Estimates, from a fitted model

Columns: ML-estimated thermal conductivity k [W/(m K)]; ML-estimated compression modulus [GPa]; ML-estimated highest Γ-point phonon frequency [cm⁻¹]
Ho2Tm3P5 4.96 100 300
Ta2NiS6 8.4 53 420
KCo(WO4)2 2.51 50 1000
GdAgTe2 0.88 44 160
SeFeBi 2.50 63 250
monoclinic HfBr4 (P2/c, No. 13) 0.96 12 260
rhombohedral FeCdO2 (R-3m, No. 166) 5.5 140 480
Y3TaVN3O17 2.11 78 1400